Output of a DFT surrogate for known or invented materials.

| Compound | Functional | Result |
|---|---|---|
| a-Ta2O5-Al2O3-La2O3 (31 mol% Al2O3 and 30 mol% La2O3, balance Ta2O5) | an ML model of a learned potential | density 6.09 g/cm³ |
| Li solute in Ag at 400 K | ML-r2SCAN meta-GGA | free energy of segregation to grain boundaries -0.10 eV |